These calculated values have been blurred a little, so none is exact

Mobile interstitial Cu, q = +2 in bixbyite Sc2O3 (unpaired electrons: 1) was studied in approximate HSE06, where its migration enthalpy (in all three dimensions) equals 1.01 eV. The first-neighbour pair formed by W substituting for Hf and a vacant Zr site in HfZrO4 [Pc] (an ordered alloy) was studied in approximate HSE06 (remark: a level of W_Hf–v_Zr may be missing), where its energy of the -3/-4 transition above the valence band top equals 4.01 eV. Within approximate HSE06, a complex of a gallium atom occupying a zirconium site and gallium on the zirconium site in monoclinic ZrO2 [P21/c] is found to have a binding energy (Fermi level at the conduction band's bottom) of 0.08 eV. Vacancy-mediated S diffusion in WSe2 [P63/mmc] (bulk 2H, on Se's site, paired with a vacancy of Se, charge 0) was studied in approximate r2SCAN, where its long-range migration barrier (within the (0 0 1) plane) equals 2.63 eV. A missing zinc atom beside a sodium atom occupying a zinc site in zinc-blende ZnS was studied in approximate HSE06 (remark: the host may rearrange around Na_Zn–v_Zn(0); Na_Zn–v_Zn can rearrange into a lower defect), where its binding energy (positive if they attract) (between neutral defects) equals 1.78 eV. Within approximate r2SCAN, the 0 state of Ar atom at an interstitial site in rock-salt MgO is found to have a diffusion barrier (in all three dimensions) of 0.77 eV. Within approximate HSE06, C(i)^-2 in Y2O3 [Ia-3] (bixbyite) is found to have a migration enthalpy (along [0 1 0]) of 1.64 eV. An extra, interstitial H atom beside C in place of one O atom in α-quartz SiO2 [P3221] was studied in approximate HSE06, where its thermodynamic charge transition level (0/-1) from the valence band equals 4.86 eV. Within approximate r2SCAN, the +1 state of Li_i in InGaZnO4 [P2/m] (ordered crystalline) is found to have a diffusion barrier (along [0 1 0]) of 0.66 eV. A F interstitial in α-Ge was studied in approximate HSE06, where its +1/-1 ionization level above the VBM equals 0.29 eV. Zn at a site normally held by Cu immediately neighbouring Na occupying one Cu site in cuprite Cu2O was studied in approximate HSE06, where its +1/0 charge-state transition energy above the VBM equals 1.15 eV. Within approximate r2SCAN, the interstitial H atom in the -1 charge state in MoS2 [P63/mmc] (bulk 2H) is found to have a hopping barrier for long-range diffusion (within the (0 0 1) plane) of 0.5 eV. Within approximate HSE06, one Te atom in place of a host As atom directly beside a vacant In site in In0.5Ga0.5As, with In and Ga in alternate (001) planes (the real alloy is mostly random) is found to have a transition level below conduction band (0/-1) of -0.05 eV. Within approximate HSE06, As in place of one Te atom next to a V_Cd vacancy in zinc-blende CdTe [F-43m] (remark: As_Te–v_Cd(+2) can rearrange into a lower defect; the host may rearrange around As_Te–v_Cd(-1); As_Te–v_Cd can rearrange into a lower defect) is found to have a +2/-1 level relative to the VBM of 1.37 eV. A single Cl atom replacing S paired with a vacancy on the W sublattice at nearest-neighbour distance in tungstenite (WS2) [P63/mmc] was studied in approximate HSE06, where its location of ε(-1/-2) above the valence band edge equals 0.25 eV. Within approximate HSE06, the Ca_Hf-Ca_Hf pair in monoclinic HfO2 is found to have a binding energy (positive if they attract) (Ca_Hf(-2) + Ca_Hf(-2) → Ca_Hf–Ca_Hf(-4)) of -1 eV. Within approximate HSE06, Ge on Al's site next to Mg on Al's site in wurtzite AlN is found to have a binding energy (positive if they attract) (Ge_Al(-1) + Mg_Al(-1) → Ge_Al–Mg_Al(-2)) of -0.52 eV. A nearest-neighbor pair of a beryllium atom at an interstitial site and arsenic in place of one nitrogen atom in wurtzite GaN was studied in approximate HSE06, where its binding energy when E_F lies at mid-gap equals 0.48 eV. Mo atom at an interstitial site in charge state +4 in wurtzite ZnO (unpaired electrons: 2) was studied in approximate r2SCAN (remark: In r2SCAN a form with the displaced host atom further from the guest, or the host further rearranged, lies up to 0.8 eV below the lowest compact form), where its migration enthalpy (within the (0 0 1) plane) equals 0.45 eV. The In_Ga-H_i complex in β-Ga2O3 [C2/m] was studied in approximate HSE06, where its binding energy of the neutral pair equals -0.05 eV. Interstitial Ar atoms with charge 0 in SiC [P63mc] (4H) was studied in approximate HSE06 (remark: At the highest saddle the closed shell isn't the lowest electronic state), where its hopping barrier for long-range diffusion (within the (0 0 1) plane) equals 1.36 eV. F on the O sublattice and a single H interstitial side by side in alpha-Al2O3 was studied in approximate HSE06 (remark: a lower state of F_O–H_i(+3) may be missing), where its binding energy of the complex formed via F_O(+1) + H_i(+1) + h⁺ → F_O–H_i(+3) equals -0.21 eV. Within approximate HSE06, mobile interstitial As with charge -1 in LaAlO3 (rhombohedral) (remark: r2SCAN's barrier changed by -0.35 eV from the smaller supercell to the larger, so it may not be converged in the cell's size) is found to have an energy barrier for diffusion (excluding formation) (in all three dimensions) of 0.98 eV. The H interstitial as a nearest neighbour of an interstitial H atom in cubic diamond (C) was studied in approximate HSE06, where its complex binding energy for total charge 0 equals 2.3 eV.